compound & symmetry & method & total magnetic moment per atom [μB per atom] \\
\hline
Sc$_2$ZrC$_4$ & P4/mmm, tetragonal & ML-DFT (r2SCAN) & 0.00 \\
Zr$_2$TcAu & Fm$\bar{3}$m, cubic & ML-DFT (r2SCAN) & 0.00 \\